monoclinic titanium hafnium oxide TiHf₂O₆ (Cm, no. 8)
functional: ML-r2SCAN+U
vibrational Helmholtz free energy at 200 K: 58.5 meV per atom

monoclinic CsAlP₂Se₇ (C2, no. 5)
functional: ML-r²SCAN
vibrational Helmholtz free energy at 200 K: 1.1 meV per atom

hexagonal Sm(OBr)₃ (P6₃/m, no. 176)
functional: ML-r²SCAN
vibrational Helmholtz free energy at 200 K: 20.0 meV per atom

cubic strontium lanthanum oxide SrLa₂O₄ (Fd3̄m, no. 227)
functional: ML-r²SCAN
vibrational Helmholtz free energy at 200 K: 27.7 meV per atom

tetragonal Dy₂InH₉O₉ (I4̄2m, no. 121)
functional: ML-r²SCAN
vibrational Helmholtz free energy at 200 K: 159.1 meV per atom

rhombohedral Ba-Ga-Bi compound BaGa₂Bi₂ (R3̄m, no. 166)
functional: ML-r²SCAN
vibrational Helmholtz free energy at 200 K: -22.9 meV per atom

Fe4O3F5 (Pc)
functional: ML-r2SCAN+U
vibrational Helmholtz free energy at 200 K: 47.2 meV per atom

triclinic ordered KMg₀.₅Cd₀.₅F₆ (P1̄, no. 2)
functional: ML-r²SCAN
vibrational Helmholtz free energy at 200 K: 22.5 meV per atom

CoMnSiO4 (Pnma)
functional: ML-r2SCAN+U
vibrational Helmholtz free energy at 200 K: 68.2 meV per atom

triclinic Dy₆Ni₃As₈P₉Au₉ (P1̄, no. 2)
functional: ML-r²SCAN
vibrational Helmholtz free energy at 200 K: 0.8 meV per atom

Na3BiBa2O6 (C2/m)
functional: ML-r²SCAN
vibrational Helmholtz free energy at 200 K: 26.9 meV per atom

monoclinic sodium calcium aluminum chloride Na₃CaAlCl₈ (Cm, no. 8)
functional: ML-r2SCAN+rVV10
vibrational Helmholtz free energy at 200 K: 6.6 meV per atom